Fe3Bi2Mo3Se12O4 (P2/c), for T = 300 K | ML-r²SCAN+U | isotopically pure lattice thermal conductivity 1.5 W/(m K)
Ti4Nb3(1-11) (P-1) | ML-r²SCAN | surface energy 2.1 J/m2
Eu5Zn5Te2P5O3 (R-3m) | ML-r²SCAN | shear modulus 39 GPa
C10H18Cu2N4O10 (P-1) | ML-r²SCAN+rVV10 | formation energy -0.6 eV/atom
Na4Ca2N(01-12) (P-3m1) | ML-r²SCAN+rVV10 | work function 2.7 eV
Zr2WMn3(0001) (R-3m) | ML-r²SCAN | adsorption energy of CH3 by r2SCAN -0.2 eV
RbLiThSe3 (Cmcm) | ML-r²SCAN+rVV10 | hole mass 1.8 m_e
LaRhPt2 (R-3m), (10-14) surface | ML-LDA | work function 4.0 eV
Ni14ZnSn (P4/mmm) | ML-r²SCAN | predicted band gap 0.0 eV
2L-MgMoTeO6 | ML-r²SCAN+rVV10 (remark: this method failed a lab check) | work of separation 0.51 J/m²
ErOsP2(110) (Pnma) | ML-r²SCAN | work function 4.2 eV
LaMg7ScPd5Rh8 (Amm2) | ML-r²SCAN (remark: without LO-TO splitting) | highest zone-center phonon 299 cm-1
CuPd(110) on C(110) (diamond structure) | ML-r²SCAN+rVV10 (remark: this method failed a lab check) | work of separation 3.8 J/m²
Ba2LaAlSe5(310) (Cmc2_1) | ML-r²SCAN+rVV10 | surface energy 0.6 J/m2
Ti3TaN4 (I-43m), neutral nitrogen vacancy, N-rich regime | ML-r²SCAN | formation energy 2.4 eV
P63/mmc Ti(10-10) on Fd-3m ZnGa2O4(110) | ML-r²SCAN+rVV10 with HSE06 band edges (remark: this method failed a lab check) | electron barrier 0.3 eV
Cs2BeTe2 (Ibam) | ML-r²SCAN+rVV10 (remark: without LO-TO splitting) | highest zone-center phonon 448 cm-1
CaNi2RhGa4 (R-3m) | ML-r²SCAN | predicted band gap 0.0 eV
Sr2SiS4 (Pmmn) | ML-HSE06+D3 | predicted band gap 4.0 eV
CuSe2 on top of SiGe (110) | ML-r²SCAN | interface energy 0.2 J/m²
C10H18O4Pb(112) (P-1), from the bulk band edges | ML-HSE06 | ionization potential 6.5 eV
a-ZrO2 with a crystalline NbOs metal gate | ML-r²SCAN (remark: a learned potential made the glass; this method failed a lab check) | effective work function 4.0 eV
inverse spinel nickel gallate(110) (Imma) | ML-r²SCAN+U | ionization potential 5.9 eV
Na3Sn(PO4)(P2O7) (P-1), (001) face, from the bulk band edges | ML-r²SCAN | ionization potential 7.6 eV
Zr3Ni3Mg4 (I-43d) | ML-r²SCAN (remark: without LO-TO splitting) | highest zone-center phonon 291 cm-1
SrO2 (001) grown on AgGaSe2 (110) | ML-r²SCAN+rVV10 (remark: this method failed a lab check) | work of separation 0.4 J/m²
Ca4ScTa2GaO12(10-1) (P2_1/c) | ML-r²SCAN | ionization potential 5.9 eV
FeAs2 (001)/In2O3 (110) interface | ML-r²SCAN+rVV10 with HSE06 band edges | valence offset (film less substrate) 2.2 eV
As13Ga6Si3Se68S10 glass | an ML model of a learned potential | density 3.9 g/cm³
sodium orthotellurate (R-3) | ML-r²SCAN | electron effective mass 0.4 m_e
In0.9375Ga0.0625As0.9375Sb0.0625/AlSb on GaSb(001) | ML-HSE06+SOC (remark: this method failed a lab check) | electron barrier from the first layer into the second 1.4 eV
Rb6TeSe2O12 (P21/c), at 300 K | ML-r²SCAN+rVV10 | isotopically pure lattice thermal conductivity 0.6 W/(m K)